Estimated by a model fitted to DFT

{"compound": "C54 TiSi2", "system": "diffusion of the W_Si-V_Si complex", "method": "surrogate DFT (r2SCAN)", "migration barrier [eV]": 1.75}
{"compound": "zinc blende InP", "system": "Be_In-Ga_P pair", "method": "ML-predicted hybrid DFT (HSE06)", "remark": "shallow levels aren't counted", "trap depth Ec − Et (+1/0) [eV]": 0.89}
{"compound": "HfO2", "space_group": "Pca21", "system": "Mg on Hf's site next to Te on O's site", "method": "estimated hybrid DFT (HSE06)", "remark": "shallow levels aren't counted", "trap level Et − Ev (0/-2) [eV]": 2.58}
{"compound": "zinc blende Si0.5Ge0.5", "system": "Sc_Si-V_Si pair, modeled as an ordered alloy", "method": "ML-estimated hybrid DFT (HSE06)", "pairing energy (> 0 is attractive) for Sc_Si (q = -1) + V_Si (q = 0) ⇌ (Sc_Si-V_Si) (q = -1) [eV]": 0.37}
{"compound": "2H-MoS2", "space_group": "P63/mmc, hexagonal", "system": "O_S-Cu_i pair", "method": "surrogate hybrid DFT (HSE06)", "pairing energy (> 0 is attractive) for O_S (q = 0) + Cu_i (q = -1) ⇌ (O_S-Cu_i) (q = -1) [eV]": 0.25}
{"compound": "4H-SiC", "space_group": "P63mc, hexagonal", "system": "As_Si-Te_Si pair", "method": "ML-predicted hybrid DFT (HSE06)", "pairing energy (> 0 is attractive) for n-type limit, EF = Ec [eV]": 0.21}
{"compound": "cuprite Cu2O", "system": "K_Cu-N_i pair", "method": "ML-hybrid DFT (HSE06)", "pairing energy (> 0 is attractive) for K_Cu (q = 0) + N_i (q = +2) ⇌ (K_Cu-N_i) (q = +2) [eV]": 0.34}
{"compound": "bixbyite In2O3", "system": "As diffusing interstitially, 1+ charge state", "method": "estimated DFT (r2SCAN)", "migration barrier [eV]": 1.21}
{"compound": "wurtzite GaN", "system": "diffusion of the Mn_Ga-V_Ga complex, 1+ charge state", "method": "estimated DFT (r2SCAN)", "migration barrier [eV]": 2.7}
{"compound": "β-Ga2O3", "space_group": "C2/m", "system": "C on O's site next to Ge on Ga's site", "method": "ML-hybrid DFT (HSE06)", "pairing energy (> 0 is attractive) for C_O (q = +4) + Ge_Ga (q = +1) ⇌ (C_O-Ge_Ga) (q = +5) [eV]": -1.06}
{"compound": "InGaZnO4 (indium gallium zinc oxide)", "space_group": "P2/m, monoclinic", "system": "Li_Zn-W_Zn pair, modeled as an ordered alloy", "method": "ML-predicted hybrid DFT (HSE06)", "remark": "shallow levels aren't counted", "trap depth Ec − Et (+2/+1) [eV]": 0.5}
{"compound": "zinc blende ZnSe", "system": "Au diffusing interstitially, 1+ charge state", "method": "ML-DFT (r2SCAN)", "migration barrier [eV]": 0.45}